Compound	Symmetry	Functional	Remark	Result
CuNi3O7	P-1	ML-r²SCAN+rVV10	-	incompressibility 156 GPa
junction between Y0.5Bi0.5InO3 and KTa0.5Nb0.5O3 on a (001) Ba0.5Ca0.5Hf0.75Ge0.25O3 substrate	-	an ML model of a dielectric-dependent hybrid with spin–orbit coupling	this method failed a lab check	valence band discontinuity ΔEv (positive if higher in the first layer) 0.7 eV
amorphous As18Se38Ge44	-	ML-r²SCAN+rVV10	a learned potential made the glass	E 32 GPa
orthorhombic KI2Br	Pnma	ML-r²SCAN+rVV10	-	CBM effective mass 1.7 m0